Compound  Space group  Case  Functional  Remark  Result
monoclinic HfMnB₃Sb₄W₄  C2/m, no. 12  (112̄) slab  ML-RPBE  -  RPBE adsorption energy of O -0.87 eV
glassy Ge₁₃.₁Al₁₂Ti₁₀.₂O₆₄.₇  -  -  ML-DFT-r2SCAN  a learned potential made the glass  DC dielectric constant 10.9
monoclinic Ca₂AcRuO₆  Pc, no. 7  (001) slab  ML-DFT-r2SCAN  -  VBM depth below vacuum 3.71 eV
BaOs2P2  Pmma  -  ML-DFT-r2SCAN  -  G-modulus 48.7 GPa
cubic HgF₂(100)/tetragonal SrS₂(112) interface, fit 3  -  -  ML-r2SCAN+rVV10 with HSE06 band edges  -  valence-band offset (HgF₂ minus SrS₂) -2.32 eV
amorphous Hf53Sc38Al9 oxynitride with 8% N  -  -  ML-DFT-r2SCAN  a learned potential made the glass  DC dielectric constant 19.7
tetragonal LaYAu₂  P4/mmm, no. 123  -  ML-DFT-r2SCAN  -  G-modulus 25.3 GPa
glassy SiAsSe (atomic ratio Si:As:Se = 15:25:60)  -  -  an ML model of a learned potential  -  density ρ 3.66 g/cm³
C10H8Cl2Fe  P21  -  ML-r2SCAN+rVV10  -  enthalpy of formation -0.07 eV atom⁻¹
Ca2CrO4Cl  Pbcm  -  ML-DFT-HSE06  -  optical dielectric constant 3.31
VTe₂ contact to MoTe₂ monolayer  -  -  ML-r2SCAN+rVV10  -  unrelaxed work of adhesion 0.31 J/m²
monoclinic Mo₃Te₂Se₄  Cm, no. 8  -  ML-DFT-HSE06  -  predicted Eg 1.19 eV
Bi6HfO8(PO4)2  C2  Pb on Bi's site  ML-r2SCAN with HSE06 band edges  further charges may be stable  (0/−) CTL above the VBM 0.97 eV
tetragonal Cu₂SiSe₂S  I4/mmm, no. 139  (101) slab  ML-r2SCAN+rVV10  -  surface formation energy 0.41 J/m²
tetragonal Ba₃HgSn₂O₈  P4̄2m, no. 111  -  ML-DFT-r2SCAN  -  G-modulus 33.7 GPa
cubic Zr₆Sn₂B  Fm3̄m, no. 225  (111) slab  an ML model of the study of adsorption in HSE06+D4 (starting from r2SCAN's structures)  -  S adsorption energy (HSE06+D4) -3.88 eV
Ba5Sb4  Cmce  Sn on Sb's site  ML-DD-RSH-CAM  further charges may be stable  (0/−) CTL above the VBM 0.16 eV
WO2ClF  Cc  -  ML-DFT-r2SCAN  -  effective mass of electrons 1.27 m_e
CuGa2PSe2  I-4m2  F on Se's site  ML-DD-RSH-CAM  further charges may be stable  (0/−) CTL above the VBM 1.31 eV
Pm-3m ScPd3(100) on Imma Zn2SnO4(101) [spinel (111)]  -  -  ML-r2SCAN+rVV10  this method failed a lab check  work of interfacial separation 2.37 J/m²
monoclinic Ca₆ZrIn₈Pd₂  Pm, no. 6  -  ML-DFT-r2SCAN  -  G-modulus 27.0 GPa
tetragonal Mo₂RuP₂  P4/mbm, no. 127  (221) slab  ML-DFT-r2SCAN  -  surface formation energy 1.69 J/m²
PdSn/Si(100) interface  -  -  ML-r2SCAN with HSE06 band edges  this method failed a lab check  Schottky barrier to the conduction band 0.63 eV
orthorhombic BaGa₄AsAu₃S₇  Cmm2, no. 35  -  ML-r2SCAN+rVV10  -  mean linear CTE at 300 K 8.7 ppm/°C